Please note that all values here are machine-learned estimates of the indicated method's results, not actual calculations or measurements. Some random noise has been added.

In the surrogate r2SCAN description of interstitial Sc at the interface between ErAu and SiGe(110) (remark: an idealized interface), the segregation energy (negative when the best interface site is more stable than a site inside the semiconductor) is -2.7 eV.
The surrogate r2SCAN prediction for the minimum segregation energy (interface minus semiconductor interior, at the most favourable site) of the vanadium interstitial at the interface of Ni2Si on Ge(001) (remark: an idealized interface) is -2.6 eV.
Entry for interstitial Cl at the plane of contact between Sb (arsenic type) and Si(110) (remark: an idealized interface): surrogate r2SCAN interface segregation energy = -4.4 eV.
Within surrogate r2SCAN, the segregation energy (energy change on moving the dopant from inside the semiconductor to its most stable interface site) for a single O interstitial where Er5Si3 (Mn5Si3 type) meets Si(001) (remark: an idealized interface) comes to about -2.14 eV.
Going by surrogate r2SCAN, the segregation energy (minimum dopant energy over interface sites minus its energy within the semiconductor) for the Mo interstitial where HfGe (FeB type) meets Si(001) (remark: an idealized interface) should be about -4.4 eV.
Density functional theory with surrogate r2SCAN puts the dopant segregation energy for the ScNi2Ga/Si(111) interface with W at an interstitial site (remark: an idealized interface) at -2.73 eV.
Based on surrogate r2SCAN, the bulk-to-interface segregation energy for interstitial O at the Ge(110) face beneath a layer of ScNi2 (relaxed from COD 1522484) (remark: an idealized interface) is estimated at -1.5 eV.
Next is Co at an interstitial site in the interfacial region of ErS/Si(111) (remark: an idealized interface), where surrogate r2SCAN puts the segregation energy (best interface site versus semiconductor bulk, negative values favour pile-up) at -1.2 eV.
Surrogate r2SCAN puts the energy of segregation (dopant at the optimal interface site minus dopant in the semiconductor) for the Te-on-Si substitution at the interface that Si(001) forms with AuSn (relaxed from COD 1510301) (remark: an idealized interface) at about -2.2 eV.
